Surrogate-model predictions

* P63/mmc AlTi4N3(0001) on I-42d CuPN2(100): ML-r²SCAN+rVV10 (remark: this method failed a lab check: work of separation) work of interfacial separation 3.97 J/m²
* RbErO2 (0001) (R-3m) covered by Al (100) (Fm-3m): ML-r²SCAN+rVV10 (remark: this method failed a lab check: work of separation) work of interfacial separation 0.29 J/m²
* PtSi (100) (Pnma) covered by RhTe (10-11) (P63/mmc): ML-r²SCAN+rVV10 work of interfacial separation 2.47 J/m²
* PtSb (10-10) (P63/mmc) covered by TaN (10-11) (P-6m2): ML-r²SCAN+rVV10 work of interfacial separation 2.67 J/m²
* NbSe2 (0001) (P63/mmc) covered by CaTi2O4 (001) (Cmcm): ML-r²SCAN+rVV10 work of interfacial separation 1.72 J/m²
* AlSb (110) (F-43m) covered by Mo2N (101) (I41/amd): ML-r²SCAN+rVV10 (remark: this method failed a lab check: work of separation) work of interfacial separation 3.2 J/m²
* Ir4Si5 (001) (P21/m) covered by Fe (110) (Im-3m): ML-r²SCAN+rVV10 work of interfacial separation 3.87 J/m²
* P-3m1 Ag2F(01-11) on R-3m Y2C(0001): ML-r²SCAN+rVV10 work of interfacial separation 3.88 J/m²